Surrogate-model predictions

Calculations on P63/mmc WSe2(0001) on I41/amd BaCu2O2(100) with ML-predicted r2SCAN+rVV10 yield a separation work of 0.57 J m-2. Calculations on tetragonal PdHg(101) deposited on wurtzite-stannite Cu₂HgSiS₄(010) with ML-predicted r2SCAN+rVV10 (remark: this method failed a lab check: work of separation) yield a separation work of 0.82 J m-2. With ML-predicted r2SCAN+rVV10, we obtain for tetragonal WSi₂(101) deposited on hexagonal Nb₂GaC(0001) a separation work of 4.67 J m-2. Calculations on Fm-3m CdO(100) on P2/c ZnWO4(010) with ML-predicted r2SCAN+rVV10 yield a separation work of 1.05 J m-2. Calculations on P42/mnm MnO2(100) on R-3m LaCuO2(11-20) with ML-predicted r2SCAN+rVV10 yield a separation work of 0.89 J m-2. With ML-predicted r2SCAN+rVV10, we obtain for hexagonal TiB₂(0001) deposited on orthorhombic PbO(100) (remark: this method failed a lab check: work of separation) a separation work of 1.31 J m-2. With ML-predicted r2SCAN+rVV10, we obtain for D03 LaMg₃(110) deposited on MgCu2-type HfMo₂(100) a separation work of 2.85 J m-2. With ML-predicted r2SCAN+rVV10, we obtain for hexagonal AlB₂(0001) deposited on tetragonal MgH₂(110) (remark: this method failed a lab check: work of separation) a separation work of 1.02 J m-2. Calculations on tetragonal PbTiO₃(100) deposited on orthorhombic Nd₂S₃(101) with ML-predicted r2SCAN+rVV10 yield a separation work of 1.41 J m-2. With ML-predicted r2SCAN+rVV10, we obtain for Im-3m Cs(110) on Fm-3m YH2(110) a separation work of 0.52 J m-2. Calculations on C2/m NbSb2(20-1) on C2/m Pt3Si(11-1) with ML-predicted r2SCAN+rVV10 yield a separation work of 2.23 J m-2. Calculations on CrSi2-type NbGe₂(101̄0) deposited on half-Heusler LiAlGe(110) with ML-predicted r2SCAN+rVV10 (remark: this method failed a lab check: work of separation) yield a separation work of 1.66 J m-2. With ML-predicted r2SCAN+rVV10, we obtain for hexagonal Pm(0001) deposited on trigonal Mg₃Nb₆O₁₁(101̄0) (remark: this method failed a lab check: work of separation) a separation work of 2.58 J m-2. With ML-predicted r2SCAN+rVV10, we obtain for rhombohedral Ti₅Al₂C₃(0001) deposited on orthorhombic V₃B₄(001) a separation work of 4.34 J m-2. With ML-predicted r2SCAN+rVV10, we obtain for rhombohedral NiS(101̄1) deposited on orthorhombic ScGe(001) a separation work of 2.1 J m-2. Calculations on L12 ThRh₃(100) deposited on orthorhombic Sc₂Te₃(001) with ML-predicted r2SCAN+rVV10 (remark: this method failed a lab check: work of separation) yield a separation work of 2.44 J m-2. Calculations on hexagonal MoSe₂(0001) deposited on rhombohedral LiCoO₂(0001) with ML-predicted r2SCAN+rVV10 yield a separation work of 0.45 J m-2. With ML-predicted r2SCAN+rVV10, we obtain for P6/mmm TaB2(10-12) on Fm-3m YP(100) a separation work of 2.01 J m-2. With ML-predicted r2SCAN+rVV10, we obtain for Ta(110) on PtSi(210) (MnP structure) (remark: this method has passed no lab check, and failed one on pairs that react) an ideal work of separation (W_sep) of 3.78 J m-2. With ML-predicted r2SCAN+rVV10, we obtain for Pb(001) bonded to C49-structured TiSi₂(010) (remark: this method has passed no lab check, and failed one on pairs that react) an ideal work of separation (W_sep) of 1.3 J m-2. With ML-predicted r2SCAN+rVV10, we obtain for t-HfO₂(001) deposited on hexagonal CdSe(101̄0) a separation work of 0.81 J m-2. Calculations on tetragonal Ba₂OTe(001) deposited on matlockite-type BaHBr(001) with ML-predicted r2SCAN+rVV10 yield a separation work of 0.2 J m-2. With ML-predicted r2SCAN+rVV10, we obtain for I-4 Ti3Ge(101) on P63/mmc Ru(10-11) a separation work of 5.11 J m-2. With ML-predicted r2SCAN+rVV10, we obtain for NaCl-type TbAs(100) deposited on layered LiNbO₂(0001) (remark: this method failed a lab check: work of separation) a separation work of 0.69 J m-2. With ML-predicted r2SCAN+rVV10, we obtain for P-31c Ti6O(10-10) on Pm-3m Ni3Si(100) a separation work of 5.12 J m-2. With ML-predicted r2SCAN+rVV10, we obtain for orthorhombic Pd₂B(110) deposited on orthorhombic Ag₂SiO₃(001) (remark: this method failed a lab check: work of separation) a separation work of 2.05 J m-2. With ML-predicted r2SCAN+rVV10, we obtain for orthorhombic PtSi(100) deposited on face-centered cubic Rh(100) a separation work of 4.3 J m-2. Calculations on hexagonal Nb₃Se₄(101̄0) deposited on orthorhombic LaYO₃(001) with ML-predicted r2SCAN+rVV10 (remark: this method failed a lab check: work of separation) yield a separation work of 1.3 J m-2. With ML-predicted r2SCAN+rVV10, we obtain for orthorhombic Ti₉Se₂(010) deposited on trigonal Ag₂F(011̄1) a separation work of 2.45 J m-2. Calculations on tetragonal Sn(100) deposited on trigonal GeO₂(101̄0) with ML-predicted r2SCAN+rVV10 (remark: this method failed a lab check: work of separation) yield a separation work of 1.6 J m-2. With ML-predicted r2SCAN+rVV10, we obtain for P-4m2 AlGaAs2(001) [zincblende (100)] on I-42d ZnCN2(100) a separation work of 0.56 J m-2. With ML-predicted r2SCAN+rVV10, we obtain for P3121 IrGe4(10-10) on Fdd2 Ba3P4(010) (remark: this method failed a lab check: work of separation) a separation work of 1.39 J m-2.